These calculated values have been blurred a little, so none is exact.

Estimated (-/0) CTL above the VBM for N on O's site next to Sr on Zr's site in monoclinic ZrO2 (P21/c) (remark: N_O–Sr_Zr(0) has rearranged away from the named sites; the host may rearrange around N_O–Sr_Zr(0)) (approximate PBE0): 3.1 eV.
Estimated (+/2+) CTL above the VBM for Ga on Al's site next to a vacancy of Al in alpha-Al2O3 (R-3c) (remark: Ga_Al–v_Al(+2) can rearrange into a lower defect; Ga_Al–v_Al(+1) can rearrange into a lower defect; Ga_Al–v_Al can rearrange into a lower defect) (approximate r²SCAN): about -0.26 eV.
[approximate r²SCAN] The (-/0) CTL above the VBM for a Cl–H defect pair (Cl_C–Hᵢ) in 4H-carborundum is about 2.94 eV.
The approximate r²SCAN value of the (2-/-) CTL above the VBM for a Si–vacancy defect pair (SiAl–VAl) in alpha-aluminum(III) oxide (remark: Si_Al–v_Al can rearrange into a lower defect) is about 0.95 eV.
In the case of a La–Ta defect pair (LaHf–TaHf) in monoclinic ordered Hf₀.₅Zr₀.₅O₂ (Pc, alloy with ordered site occupancy), the (2-/-) CTL above the VBM from approximate r²SCAN is 4.23 eV.
For reference, the approximate r²SCAN (+/2+) CTL above the VBM for a Hf–Cu defect pair (Hf_Si–Cuᵢ) in alpha-quartz silicon(IV) oxide (P3₂21) is 0.0 eV.
For the (2-/0) CTL above the VBM for an Al–Y defect pair (AlZr–YZr) in baddeleyite (zirconium(IV) oxide) (remark: the host may rearrange around Al_Zr–Y_Zr(0)), the approximate r²SCAN value is 0.9 eV.
Checked the approximate PBE0 (0/+) CTL above the VBM for La on Zr's site next to Y on Zr's site in HfZrO4 (Pc, an ordered alloy) (remark: the host may rearrange around La_Zr–Y_Zr(+1)) and got 1.3 eV.
According to approximate HSE06, the (3-/2-) CTL above the VBM for a Si–Ti defect pair (SiZr–TiZr) in baddeleyite (zirconium(IV) oxide) (remark: some electrons of Si_Zr–Ti_Zr(-2) may be the host's own; some electrons of Si_Zr–Ti_Zr(-3) may be the host's own) equals 5.39 eV.
Entry for a Si atom occupying a Hf lattice site (SiHf) in monoclinic hafnium(IV) oxide (P2₁/c): approximate PBE0 (-/0) CTL above the VBM = 5.0 eV.
[approximate r²SCAN] The (6-/5-) CTL above the VBM for a vacancy of Si next to interstitial O in β-Si3N4 (P63/m) (remark: the host may rearrange around v_Si–O_i(-5); v_Si–O_i(-5) may not be converged; the host may rearrange around v_Si–O_i(-6); v_Si–O_i(-6) may not be converged; v_Si–O_i can rearrange into a lower defect) is about 3.4 eV.
Our approximate HSE06 estimate of the (0/2+) CTL above the VBM for a S–S defect pair (SP–SP) in zinc-blende gallium monophosphide (remark: the host may rearrange around S_P–S_P(0)) is 1.4 eV.
